Predictions of a model fitted to DFT:

formula & functional & remark & formation energy [eV atom⁻¹] \\
\hline
Ge–Si–S glass (41 at.% Ge, 13 at.% Si and 46 at.% S) & ML-r2SCAN+D3 & a learned potential made the glass & -0.24 \\
Si0.58Ta0.29La0.13Ox glass & ML-r²SCAN & a learned potential made the glass & -3.04 \\